Estimates, from a fitted model

# ML-estimated zero-frequency dielectric constant; ML-estimated Young modulus [GPa]
LuTiNbO6 24, 191
LiMg0.93O4PZn0.07 7.2, 142
Pb0.84Mg0.16SnO3 51, 149
Ni2B2O5 7.4, 210
K3MnC4N3O6 5.5, 34.1
Sr2Ni(IO)2 9, 53
CsInAg4Se4 12, 32.5
GePbSeO6 23, 126
SbCSBr4O 10, 12.5
Ca2Tb2Mg6Nb4O21 19, 201
BaNb2B2S9 14, 45.3
MgBa2SeO6 (P21/c, monoclinic) 12, 177
CsTaO3 130, 102
Sr2Ni0.93Zn0.07TeO6 14, 128
NiH2Se2O8 6.2, 65
Cs4TiO4 10, 27.1